Formula & Symmetry & Theory & Debye velocity [km/s] \\
\hline
CaTiSb(VO4)3 & R3c & ML-r2SCAN & 3.21 \\
monoclinic ZnBaAlS₄ & C2/c & ML-r2SCAN+U & 2.40 \\
orthorhombic Y₂NiIr & Amm2 & ML-r2SCAN & 2.24 \\
rhombohedral Ca₃TaMo₃N₈ & R3̄m & ML-r2SCAN & 5.11 \\
rhombohedral Ta₁₀Sn₂B₆W₃C₂ & R3̄ & ML-r2SCAN & 3.54 \\
monoclinic Fe₂(SeO₄)(TeO₃)(OH)₂ & P2₁/m & ML-r2SCAN+rVV10 & 2.96 \\
tetragonal Sc₅ZnIr₃Pt₆ & P4/mmm & ML-r2SCAN & 2.68 \\
triclinic La₂GaCu₇Ge₈Ir₃ & P1 & ML-r2SCAN & 2.64 \\
trigonal Zr₁₉Te₃₆ & P3̄m1 & ML-r2SCAN & 2.00 \\
rhombohedral MgSnSe & R3̄m & ML-r2SCAN+rVV10 & 2.20 \\
hexagonal Zr₈V₉Cr₃N₁₉ & P6̄m2 & ML-r2SCAN & 5.61 \\
tetragonal SrCuNiGa₂ & I4̄m2 & ML-r2SCAN & 2.09 \\
Fe3Co2Al & P-3m1 & ML-r2SCAN & 4.22 \\
hexagonal Hf₃Ce₃MnSb₂ & P6̄2m & ML-r2SCAN & 2.40 \\
antiperovskite Sr₃GeO & Pnma & ML-r2SCAN+rVV10 & 3.12 \\
hexagonal Sc₂PSe & P6₃/mmc & ML-r2SCAN & 4.32 \\